# Predictions of a model fitted to DFT for materials that may not exist (not simulated directly)

Hf₂Sc₂Ba₂O₉ in Pbcn, No. 60, K substituting for Ba by ML-r2SCAN with HSE06 band edges (remark: further charges may be stable) => (0/1−) defect level above the top of the valence band 0.98 eV
junction between β-Al₀.₇₅In₀.₅Ga₀.₇₅O₃ and β-Al₁.₂₅In₀.₅Ga₀.₂₅O₃, coherently strained to (001)-oriented β-Al₀.₅Ga₁.₅O₃ by an ML model of a dielectric-dependent hybrid + SOC (remark: this method failed a lab check) => Ev(β-Al₀.₇₅In₀.₅Ga₀.₇₅O₃) - Ev(β-Al₁.₂₅In₀.₅Ga₀.₂₅O₃) 0.22 eV
a-H₃₇Na₃₆N₁₄Si₁₃ (2.786 g/cm3) by ML-r2SCAN+rVV10 (remark: a learned potential made the glass) => E-modulus 112 GPa
junction between β-Al₁.₂₅Ga₀.₇₅O₃ and β-In₀.₂₅Ga₁.₇₅O₃, coherently strained to (−201)-oriented β-Ga₂O₃ by an ML model of a dielectric-dependent hybrid + SOC (remark: this method failed a lab check) => Ec(β-In₀.₂₅Ga₁.₇₅O₃) - Ec(β-Al₁.₂₅Ga₀.₇₅O₃) -1.08 eV